Estimated by a model fitted to DFT

At the surrogate r2SCAN level, Zn migration by the vacancy mechanism in TaN [P-6m2] (WC-type, on N's site, paired with a vacancy of N) shows a migration barrier of 4.28 eV.

At the ML-predicted r2SCAN level, Ag migration by the interstitial mechanism in ZnSe [F-43m] (zinc-blende, charge +2) shows a migration barrier of 0.46 eV.